## P-3m1 PtS2(0001) on P213 OsSi(100), fit 2
ML-r2SCAN+rVV10 with HSE06 band edges results
valence offset (film less substrate): -0.34 eV

## tetragonal zirconia(001) grown on orthorhombic Sr3As4(010), lattice match 2
ML-r2SCAN+rVV10 with HSE06 band edges results
valence offset (film less substrate): -4.13 eV

## cubic beryllium selenide (110) grown on rhombohedral RbLaO2(10-14)
ML-r2SCAN+rVV10 with HSE06 band edges results
valence offset (film less substrate): -0.64 eV

## trigonal lanthanum oxysulfide (01-11) grown on rhombohedral antimony triiodide (0001)
ML-r2SCAN+rVV10 with HSE06 band edges results
valence offset (film less substrate): 0.56 eV

## orthorhombic strontium zirconate (001) grown on tetragonal copper indium sulfide (101)
ML-r2SCAN+rVV10 with HSE06 band edges results
valence offset (film less substrate): -2.48 eV

## hexagonal beryllium oxide (10-10) grown on zinc-blende beryllium telluride (110)
ML-r2SCAN+rVV10 with HSE06 band edges results
valence offset (film less substrate): -3.93 eV

## I-42d ZnGeP2(101) on I-42d CuAlSe2(110)
ML-r2SCAN+rVV10 with HSE06 band edges results
valence offset (film less substrate): 0.38 eV

## rhombohedral bismuth telluride (0001) grown on cubic barium stannate (100)
ML-r2SCAN+rVV10 with HSE06 band edges results
valence offset (film less substrate): 1.09 eV

## orthorhombic silver(III) oxide (110) grown on orthorhombic InGaN2(100) [wurtzite (11-20)], lattice match 2
ML-r2SCAN+rVV10 with HSE06 band edges results
valence offset (film less substrate): -0.66 eV

## trigonal selenium(10-10) grown on trigonal Hf2N2S(0001)
ML-r2SCAN+rVV10 with HSE06 band edges results
valence offset (film less substrate): 0.14 eV

## cubic barium zirconate (100) grown on trigonal silica(10-11), lattice match 2
ML-r2SCAN+rVV10 with HSE06 band edges results
valence offset (film less substrate): 1.81 eV

## orthorhombic CsS(101) grown on cubic germanium(110), lattice match 2
ML-r2SCAN+rVV10 with HSE06 band edges results
valence offset (film less substrate): -1.47 eV